Q: What does ML-r2SCAN give for Ta3Al2Zn5Cu6 in P4/nmm?
A: The mean acoustic wave velocity is 2.99 km s⁻¹.